Rough figures, taken from calculations and perturbed at random

monoclinic HfO2 (space group P21/c), empty Hf lattice site adjacent to a single F atom replacing O | approximate HSE06 (remark: the host may rearrange around F_O–v_Hf(0); the host may rearrange around v_Hf(-1)) | binding energy (attraction positive) for F_O(+1) + v_Hf(-1) → F_O–v_Hf(0) 1.23 eV